Predictions of a model fitted to DFT for known or invented materials:

## Cd₈Te₇Se (F4̄3m), Ti dopant on a Cd site (Ti_Cd)
ML-r2SCAN+rVV10 with HSE06 band edges results
remark: further charges may be stable
transition level above valence band (+1/0): 1.02 eV

## AgAuF₄ (silver tetrafluoroaurate) (I4/mcm), S dopant on a F site (S_F)
ML-r2SCAN with HSE06 band edges results
remark: further charges may be stable
transition level above valence band (+1/0): 0.68 eV

## Mg₂TiO₄ (dimagnesium titanate) (Fd3̄m), N dopant on an O site (N_O)
ML-hybrid DFT (HSE06) results
remark: further charges may be stable
transition level above valence band (+1/0): 1.75 eV

## V2O5 (C2/m), Cl on O's site
ML-hybrid DFT (HSE06) results
remark: further charges may be stable
transition level above valence band (+1/0): 2.38 eV

## NaPbScF₆ (P3̄1c), Sc antisite on the Pb site (Sc_Pb)
ML-hybrid DFT (HSE06) results
remark: further charges may be stable
transition level above valence band (+1/0): 4.93 eV

## GdThBiTe₅ (R3m), N dopant on a Te site (N_Te)
ML-r2SCAN+rVV10 with HSE06 band edges results
remark: further charges may be stable
transition level above valence band (+1/0): 0.03 eV

## AgIn₂PSe₂ (I4̄m2), Sr dopant on an Ag site (Sr_Ag)
ML-hybrid DFT (HSE06) results
remark: further charges may be stable
transition level above valence band (+1/0): 0.85 eV

## Y₂MnTe₄ (Fd3̄m), Al dopant on a Mn site (Al_Mn)
ML-hybrid DFT (HSE06) results
remark: further charges may be stable
transition level above valence band (+1/0): 1.27 eV

## KB₅C (P3₁), C vacancy defect (Vac_C)
ML-hybrid DFT (HSE06) results
remark: further charges may be stable
transition level above valence band (+1/0): 0.74 eV

## MgZn₁₃P₄Se₈ (P4̄2m), Se antisite on the Mg site (Se_Mg)
ML-r2SCAN+rVV10 with HSE06 band edges results
remark: further charges may be stable
transition level above valence band (+1/0): 0.54 eV

## Ca₃Ga₂P₄ (C2/c), Ga antisite on the P site (Ga_P)
ML-hybrid DFT (HSE06) results
remark: further charges may be stable
transition level above valence band (+1/0): 0.25 eV

## Mg₃V₂O₈ (magnesium orthovanadate) (R3̄m), Al dopant on a Mg site (Al_Mg)
ML-hybrid DFT (HSE06) results
remark: further charges may be stable
transition level above valence band (+1/0): 3.99 eV

## ZnBeSi₂N₄ (I4̄), vanadium dopant on a Zn site
ML-hybrid DFT (HSE06) results
remark: further charges may be stable
transition level above valence band (+1/0): 3.32 eV

## Ba₂ZnO₃ (Pnma), Zn antisite on the Ba site (Zn_Ba)
ML-r2SCAN with HSE06 band edges results
remark: further charges may be stable
transition level above valence band (+1/0): 0.67 eV

## NaZnP (P63/mmc), Zn on P's site
ML-hybrid DFT (HSE06) results
remark: further charges may be stable
transition level above valence band (+1/0): 0.50 eV

## GaAl4As5 (Imm2), Si on Ga's site
ML-hybrid DFT (HSE06) results
remark: further charges may be stable
transition level above valence band (+1/0): 2.00 eV

## Zn₇P₁₀ (Fdd2), Ge dopant on a P site (Ge_P)
ML-hybrid DFT (HSE06) results
remark: further charges may be stable
transition level above valence band (+1/0): 0.46 eV

## MgF2 (P42/mnm), O on F's site
ML-hybrid DFT (HSE06) results
remark: further charges may be stable
transition level above valence band (+1/0): 1.31 eV

## C₁₅H₁₄BrNO (P1̄), C vacancy defect (Vac_C)
ML-hybrid DFT (HSE06) results
remark: further charges may be stable
transition level above valence band (+1/0): 0.05 eV

## Pt₂SO (Pnnm), Cl dopant on an O site (Cl_O)
ML-hybrid DFT (HSE06) results
remark: further charges may be stable
transition level above valence band (+1/0): 1.31 eV

## Zn2Be3Si5N10 (Cccm), N vacancy
ML-r2SCAN with HSE06 band edges results
remark: further charges may be stable
transition level above valence band (+1/0): 3.70 eV

## CaMoO₄ (calcium molybdenum oxide) (I4₁/a), H interstitial (Hᵢ)
ML-hybrid DFT (HSE06) results
remark: further charges may be stable
transition level above valence band (+1/0): 3.69 eV

## Y₂W₃O₁₂ (yttrium tungstate) (Pbcn), Y antisite on the W site (Y_W)
ML-r2SCAN with HSE06 band edges results
remark: further charges may be stable
transition level above valence band (+1/0): 2.30 eV

## PbSn₂F₆ (P1̄), Bi dopant on a Pb site (Bi_Pb)
ML-r2SCAN+rVV10 with HSE06 band edges results
remark: further charges may be stable
transition level above valence band (+1/0): 2.97 eV

## LiYTe2 (P-3m1), interstitial Y
ML-DD-RSH-CAM results
remark: further charges may be stable
transition level above valence band (+1/0): 1.67 eV

## Bi₆HfO₈(PO₄)₂ (C2), Sb dopant on a Bi site (Sb_Bi)
ML-r2SCAN with HSE06 band edges results
remark: further charges may be stable
transition level above valence band (+1/0): 1.28 eV

## HgBeS₂ (Pna2₁), Al dopant on a Be site (Al_Be)
ML-r2SCAN with HSE06 band edges results
remark: further charges may be stable
transition level above valence band (+1/0): 2.56 eV

## Ca2Sn (Pnma), Bi on Sn's site
ML-r2SCAN with HSE06 band edges results
remark: further charges may be stable
transition level above valence band (+1/0): 0.38 eV

## Ca₉Si₆Tc₂As₁₄ (P1), Se dopant on an As site (Se_As)
ML-DD-RSH-CAM results
remark: further charges may be stable
transition level above valence band (+1/0): 1.07 eV

## Y₂Mg₃P₄ (P2/m), P antisite on the Mg site (P_Mg)
ML-hybrid DFT (HSE06) results
remark: further charges may be stable
transition level above valence band (+1/0): 0.93 eV

## Ba2CdN2 (I4/mmm), interstitial Ba
ML-r2SCAN with HSE06 band edges results
remark: further charges may be stable
transition level above valence band (+1/0): 1.09 eV

## Ba2Ca(BO3)2 (C2/m), Ca on Ba's site
ML-r2SCAN with HSE06 band edges results
remark: further charges may be stable
transition level above valence band (+1/0): 0.84 eV